Estimates, from a fitted model

Each compound, then its ML-estimated volume per atom [Å³]
potassium cadmium arsenide KCdAs (space group P6₃/mmc) | 28
thallium potassium selenide Tl₀.₇K₀.₃Se | 30
PmCuBTe8Mo2 | 26
KNa3TeH2 | 23
AgPW₂O₉ (space group P2₁2₁2₁) | 13.0
scandium rhodium selenide Sc₂RhSe₄ | 22
gadolinium gallium selenide Gd₃Ga₅Se₁₂ | 25
SnN₇Bi₃ | 14.8